These calculated values have been blurred a little, so none is exact

hexagonal La2O3, Hf_La–V_La complex carrying total charge -2
functional: approximate HSE06
energy barrier for diffusion (excluding formation) (within the (0 0 1) plane): 1.92 eV

silicon, vacancy-assisted B on Si sites (with V_Si) [-1], unpaired electrons: 2
functional: approximate HSE06
long-range migration barrier (in all three dimensions): 1.98 eV

ZnO, Cu_Zn bound to a nearest-neighbour Zn vacancy in the -2 charge state, wurtzite, unpaired electrons: 1
functional: approximate HSE06
long-range migration barrier (within the (0 0 1) plane): 0.55 eV

TiO2 (I41/amd), S_O + V_O complex in the +2 charge state, anatase
functional: approximate r2SCAN
migration barrier (in all three dimensions): 2.06 eV

Cu2O, diffusing Al interstitials, q = +3, cuprite
functional: approximate r2SCAN
remark: r2SCAN's barrier changed by +0.39 eV from the smaller supercell to the larger, so it may not be converged in the cell's size; The lowest form's or the saddle's largest moves, in the smaller cell and then in HSE06, add up to over 0.8 Å, so HSE06's value is less sure
rate-limiting migration barrier (in all three dimensions): 1.41 eV

Au, Ag_Au with a neighbouring V_Au, fcc
functional: approximate r2SCAN
diffusion barrier (in all three dimensions): 0.33 eV

AlN, Hf interstitial carrying total charge +4, wurtzite
functional: approximate r2SCAN
remark: In r2SCAN a form with the displaced host atom further from the guest, or the host further rearranged, lies up to 0.6 eV below the lowest compact form
hopping barrier for long-range diffusion (within the (0 0 1) plane): 1.88 eV

BeO (P63mc), Zr migration by the interstitial mechanism, wurtzite, charge +2
functional: approximate r2SCAN
remark: If the spin changes on the way, to 2 unpaired electrons, the barrier in r2SCAN could be as low as 1.98 eV
migration barrier (within the (0 0 1) plane): 2.31 eV

TaN, substitutional Mg on the Ta sublattice diffusing with a Ta vacancy, WC-type
functional: approximate r2SCAN
long-range migration barrier (within the (0 0 1) plane): 2.93 eV

InP, Y_In–V_In pair carrying total charge -3, zinc-blende
functional: approximate r2SCAN
kinetic barrier to long-range diffusion (in all three dimensions): 1.34 eV

Ge, vacancy-mediated Sn_Ge (V_Ge partner) in the -1 charge state, diamond-cubic, unpaired electrons: 1
functional: approximate r2SCAN
remark: At the lowest form or the saddle a carrier is only weakly bound, and spreads over much of the supercell; The program warned of excitonic_instability at the lowest form or on the highest hop, so an electronic state may not be the lowest
migration barrier (in all three dimensions): 1.06 eV

CaF2, B(i) [+3], fluorite-type
functional: approximate r2SCAN
remark: 1 of the search's elastic bands or relaxations gave no result, which could hide a lower path
activation energy for migration (in all three dimensions): 0.36 eV